Machine-learning estimates for possibly hypothetical materials:

| Formula | Space group | Functional | Direct absorption onset at α = 1 μm⁻¹ [eV] |
|---|---|---|---|
| LaSbO$_{4}$ | P2/c, no. 13 | ML-r2SCAN shifted to the HSE06 gap | 4.74 |
| spinel Al$_{2}$HgS$_{4}$ | - | ML-r2SCAN shifted to the HSE06 gap | 2.37 |
| KBiSO$_{4}$I$_{2}$ | P2$_{1}$2$_{1}$2$_{1}$, no. 19 | ML-r2SCAN shifted to the HSE06 gap + SOC | 2.97 |
| BiI$_{3}$ | P$\bar{3}$1m, no. 162 | ML-r2SCAN+rVV10 shifted to the HSE06 gap | 2.89 |